ML-r2SCAN predicts that Tl6Bi2PNF14 in R-3 (at 300 K) has an isotopically pure lattice thermal conductivity of 0.42 W/(m K).
ML-r2SCAN predicts that VIr3/O-terminated diamond (111) has an interface energy of -2.04 J/m².
an ML model of a learned potential gives amorphous Si78La22 oxide a density of 3.13 g/cm³.
ML-r2SCAN gives ordered K1.25Li0.75SrMgH6 in R3m a shear modulus of 23.9 GPa.